Estimates, from a fitted model

For each compound: ML-estimated refractive index; ML-estimated thermal conductivity [W/mK]
Br2CaO6 | 1.7 1.96
LaNbS4 (No. 14) | 3.1 1.27
CaMg0.88Fe0.12SiO4 | 1.6 2.86
Rb2Fe2S3O12 | 1.6 2.24
EuMo2O5 | 2.4 3.90
GdCu2PO6 | 1.9 2.56
CuFeNiO5Tm | 2.4 3.72
Cl6H8N2Se | 1.8 0.97
C2CuINa3O6 (No. 227) | 1.7 1.14
Lu6O12S | 1.9 3.01
Be6Cl2Ge3Ho2O14 | 1.7 3.92
Br6PdTl2 (No. 225) | 2.6 0.57
Nd2RbNaMo4O16 (C2/c) | 2.0 2.27
Al0.2B0.8P | 3.0 90
ClLaLi2O2 (No. 11) | 1.9 2.31
Ga1.7Bi0.3O3 | 2.1 2.98
PbS1.7Se0.3 | 3.5 0.90
Ni2Ge3O8 | 1.9 6.8
CsLaO9SrW2 | 2.0 1.30
F3TlZn | 1.8 1.75
F14K5Rh3 (No. 128) | 1.6 1.51
Sr3Cr2H2Cl2O15 | 1.7 1.43
Cl12CrNa6 | 1.7 1.02
Ba2GeS2Te2 | 2.5 0.87